Values estimated by a neural network for materials that may not exist (not simulated directly)

Calculations on CaLaSbSe [R3m] with ML-r2SCAN+rVV10 yield a shear modulus of 30.4 GPa.

With ML-r2SCAN, we obtain for a V₃Pt contact to H-terminated diamond(001) an interface energy of 2.84 J/m².

With ML-r2SCAN, we obtain for amorphous Si92Ti8 oxynitride with 27% N (remark: a learned potential made the glass) a formation energy of -2.33 eV/atom.

With ML-r2SCAN, we obtain for CaHf₆TiC₆SeSb₇As [R3m] a shear modulus of 38.3 GPa.

With ML-HSE06, we obtain for PtAu2F8 [P21/c] a predicted band gap of 2.40 eV.

Calculations on Cu₃Te₄ [Fd3̄m] with ML-r2SCAN yield a bulk modulus of 63 GPa.

With ML-r2SCAN+rVV10, we obtain for C₁₁H₁₀ClBiS₃ [P2₁/m] a mean electron mass of 2.11 electron masses.

With ML-r2SCAN with HSE06's shift, we obtain for non-crystalline SiO₂-CaO-ZrO₂ (molar ratio 71:20:9) (remark: a learned potential made the glass; this method failed a lab check) a predicted Tauc gap of 6.01 eV.

Calculations on Hf₃AgSc₂Zn₂ [Pmmm] with ML-r2SCAN, quasi-harmonic to first order yield a mean linear thermal expansion at 300 K by r2SCAN of 10.0 10⁻⁶/K.

Calculations on amorphous B56Mo24Hf20 oxide with ML-r2SCAN+rVV10 (remark: a learned potential made the glass) yield a Young's modulus of 51.8 GPa.

With ML-r2SCAN, we obtain for Ag₅Al₄(131̄) surface [C2/m] a surface energy of 0.88 J/m².

With ML-r2SCAN+rVV10, we obtain for non-crystalline Y₀.₄₄Si₀.₄₃Al₀.₁₃O₁.₅₉N₀.₀₈ (remark: a learned potential made the glass) a density of 3.86 g/cm³.